Estimates for ideal, clean interfaces

Calculations on CsCl-type ThTe(110) deposited on cubic Rb$_{2}$S(111) with surrogate r²SCAN+rVV10 (remark: this method failed a lab check: work of separation) yield a W$_{sep}$ of 0.42 J/m2.
With surrogate r²SCAN+rVV10, we obtain for CsCl-type NdCd(110) deposited on cubic BAs(110) (remark: this method failed a lab check: work of separation) a W$_{sep}$ of 1.99 J/m2.